Calculated results with some random noise added

We ran approximate HSE06 on Mg(Ga)–Se(As) in gallium arsenide GaAs and found that its pairing energy (energy released on pairing) for Mg(Ga)′ + Se(As)• ⇌ (Mg(Ga)-Se(As))× is 0.45 eV.
We ran approximate HSE06 on Si(Al)–Zr(Al) in aluminum nitride AlN and found that its pairing energy (energy released on pairing) for Fermi energy at mid-gap is -0.5 eV.
We ran approximate HSE06 on N on O's site next to P on Si's site in α-quartz SiO2 (P3221) and found that its pairing energy (energy released on pairing) for N(O)× + P(Si)• ⇌ (N(O)-P(Si))• is 0.49 eV.
We ran approximate HSE06 on Li(Ga)–Liᵢ in β-Ga₂O₃ (remark: the host may rearrange around Li_Ga–Li_i(+2)) and found that its pairing energy (energy released on pairing) for Fermi level at the host's own trapped hole's level is 0.62 eV.